Output of a DFT surrogate for materials that may not exist

We ran ML-DFT-r2SCAN on intermetallic Tb2Sc3Ni2 (space group No. 65) and found that its ωp,min is 1.97 eV.